Surrogate-model predictions

[surrogate HSE06] SiC (F-43m), Ni(i)(+1), 3C: hopping barrier for long-range diffusion = 1.92 eV
[ML-estimated HSE06] wurtzite AlN (P63mc), one Nb atom in place of a host Al atom and substitutional Hf on the Al site side by side (remark: shallow levels aren't counted): transition level above valence band (+2/+1) = 3.08 eV
[estimated HSE06] wurtzite ZnO (P63mc), C in place of one O atom paired with a N interstitial (remark: shallow levels aren't counted): thermodynamic 0/-1 level above the valence band = 2.37 eV
[ML-estimated HSE06] Ge-I, Mg on the Ge sublattice as a nearest neighbour of Cl occupying one Ge site (remark: shallow levels aren't counted): charge transition level (0/-1) below the conduction band minimum = 0.13 eV
[estimated HSE06] litharge-type SnO, one Mo atom in place of a host Sn atom with a single Cd atom replacing Sn as its nearest neighbour: binding energy with pair and constituents neutral = 1.19 eV
[ML-HSE06] α-quartz SiO2, Fe_Si-Fe_Si pair: binding energy of the complex formed via Fe_Si(-1) + Fe_Si(0) → Fe_Si–Fe_Si(-1) = 0.58 eV
[ML-HSE06] β-Ga2O3, F_i interstitial next to an O_i interstitial: binding energy (attraction positive) for F_i(-1) + O_i(-2) → F_i–O_i(-3) = 0.05 eV
[ML-estimated HSE06] ZnTe, Zn-site Sb with an adjacent Zn vacancy in charge state -1, zinc-blende: rate-limiting migration barrier = 1.51 eV
[estimated HSE06] zinc-blende GaSb (F-43m), Ga interstitial beside Ca on the Ga site: binding energy (Fermi level at the conduction band's bottom) = 0.52 eV
[ML-HSE06] Hf0.5Zr0.5O2 in hafnia's polar orthorhombic form, with Hf and Zr in alternate (001) planes, one Mg atom in place of a host Hf atom paired with one Se atom in place of a host O atom at nearest-neighbour distance (remark: shallow levels aren't counted): location of ε(+4/+2) above the valence band edge = 1.44 eV
[surrogate r2SCAN] tetragonal ZrO2, Nb in interstitial configuration carrying total charge +4: diffusion barrier = 2.51 eV
[estimated HSE06] bixbyite In2O3, N on O's site next to S on O's site: charge-conserving binding energy for N_O(-1) + S_O(0) → N_O–S_O(-1) = 0.15 eV